Estimates from a network trained on simulations:

amorphous Sb20Ge12Se68; ML-r2SCAN+D3 (remark: a learned potential made the glass); per-atom formation energy: -0.15 eV atom⁻¹